# Learned estimates of DFT results for materials that may not exist (not calculations)

At the ML-r2SCAN+rVV10 level, monoclinic C4H14O6P2Sn in P2_1/c, no. 14 shows an E of 19 GPa.
According to ML-r2SCAN, hexagonal Ru2VSi in P-62m, no. 189 has an E of 322 GPa.
According to ML-r2SCAN, monoclinic CrAgAsRhO7 in Cm, no. 8 has an E of 139 GPa.
At the ML-r2SCAN+rVV10 level, RbNdSe2 in P63/mmc shows an E of 57 GPa.